ML-r²SCAN+rVV10 with HSE06 band edges gives Ni(001) on La2O3(0001) (A-type sesquioxide structure) an electron barrier of 1.94 eV.